Properties predicted by machine learning:

CdMg2S3 [Cc] was studied in ML-B3LYP (remark: without LO-TO splitting), where its highest-frequency Γ mode without LO–TO splitting equals 352 cm-1.
Within ML-DFT-r2SCAN, Cu₁₄Si₂Te₉As₃S₄ [P1̄, No. 2] (remark: without LO-TO splitting) is found to have a highest-frequency Γ mode without LO–TO splitting of 455 cm-1.
BaLa₂Te₄ [Cmcm, No. 63] was studied in ML-r²SCAN+rVV10 (remark: without LO-TO splitting), where its highest-frequency Γ mode without LO–TO splitting equals 157 cm-1.
Within ML-r²SCAN+rVV10, Ba8MgCd7Te16 [P-1] (remark: without LO-TO splitting) is found to have a highest-frequency Γ mode without LO–TO splitting of 193 cm-1.
Ba6Sc6PI3O16 [P4/nmm] was studied in ML-DFT-r2SCAN (remark: without LO-TO splitting), where its highest-frequency Γ mode without LO–TO splitting equals 930 cm-1.
B₈SbN₇ [P2₁, No. 4] was studied in ML-DFT-r2SCAN (remark: without LO-TO splitting), where its highest-frequency Γ mode without LO–TO splitting equals 1416 cm-1.
Within ML-DFT-r2SCAN, EuCuOSe [P4/nmm] (remark: without LO-TO splitting) is found to have a highest-frequency Γ mode without LO–TO splitting of 464 cm-1.
Within ML-r²SCAN+rVV10, Li₈SnSb₄ [Fd3̄m, No. 227] (remark: without LO-TO splitting) is found to have a highest-frequency Γ mode without LO–TO splitting of 355 cm-1.
Within ML-r²SCAN+U, Tl₄PbPu₃O₁₂ [Im3̄m, No. 229] (remark: without LO-TO splitting) is found to have a highest-frequency Γ mode without LO–TO splitting of 668 cm-1.
Within ML-r²SCAN+U, KV(HPO3)2 [Cmc21] (remark: without LO-TO splitting) is found to have a highest-frequency Γ mode without LO–TO splitting of 2593 cm-1.
Within ML-DFT-r2SCAN, PdSe2 [C2/c] (remark: without LO-TO splitting) is found to have a highest-frequency Γ mode without LO–TO splitting of 236 cm-1.
Within ML-DFT-r2SCAN, CaP₄ [P2₁/c, No. 14] (remark: without LO-TO splitting) is found to have a highest-frequency Γ mode without LO–TO splitting of 486 cm-1.